Read every value below as a machine-learned estimate of what the stated method would give, not as a calculation or measurement. Some random noise has been added.

The value we adopt for the ML-predicted r2SCAN work of adhesion (energy per area to part the interface into relaxed surfaces, leaving the impurity where the energy is lower) of an interface holding a sheet density of 1.3e15 S atoms per cm² between Os(0001) and Pd2Si(11-21) (Fe2P structure) (remark: not checked against measurements) is about 1.42 J/m².
The ML-predicted r2SCAN+rVV10 work of separation (relaxed separated slabs minus the joined interface, per unit area, with the impurity on its preferred side) for a layer of Ag(111) on a substrate of rock salt-type TaN(001) with 6.6 atoms/nm² of O sandwiched between them (remark: this method has passed no lab check, and failed one on pairs that react) is 1.4 J/m2.
For the binding energy (energy released when two neutral defects form a neutral pair) of interstitial Ni directly beside F at a site normally held by Si in Si, ML-predicted HSE06 yields 2.5 eV.
For reference, the ML-predicted HSE06 binding energy (energy released when two neutral defects form a neutral pair) for a complex of N on the O sublattice and the Y monovacancy at nearest-neighbour separation in bixbyite Y2O3 is about 1.19 eV.
If you need the binding energy (drop in energy from two distant neutral defects to one neutral pair) for the Bi-on-O substitution and a single B atom replacing Ti side by side in tetragonal SrTiO3, ML-predicted HSE06 gives about 3.5 eV.
Going by ML-predicted HSE06, the neutral-state binding energy for a pair of adjacent defects in germanium comprising a single Zn atom replacing Ge and Se at a site normally held by Ge should be about 2.15 eV.
The neutral binding energy (referenced to the two isolated neutral defects, positive if pairing is favoured) for WSe2 (P63/mmc) containing a single W vacancy and one H atom in place of a host Se atom as nearest neighbours, according to ML-predicted HSE06, is 1.3 eV.
This section concerns the Sn(100)/TaC(001) (rock salt structure) junction incorporating Cl at a dose of 7.3e14 cm^-2 (remark: this method has passed no lab check, and failed one on pairs that react), whose relaxed work of separation in ML-predicted r2SCAN+rVV10 is about 0.6 J/m2.
At the ML-predicted HSE06 level, the pairwise binding energy for P substituting for O as a nearest neighbour of a single Li interstitial in SrTiO3 (remark: all defects neutral) is 2.6 eV.
Within ML-predicted r2SCAN+rVV10, the relaxed work of separation (impurity left on the energetically preferred surface) for the Ni(001)/corundum-type Al2O3(11-20) boundary decorated with 9.8e14 atoms/cm² of O (remark: this method failed a lab check: a work of adhesion's change between two substrates) comes to 2.01 J/m².
Question: For the Zn_Si substitutional defect placed at the Cu-on-SiGe(110) interface (remark: an idealized interface), what is the minimum segregation energy (interface minus semiconductor interior, at the most favourable site) in ML-predicted r2SCAN? Answer: -1.0 eV.
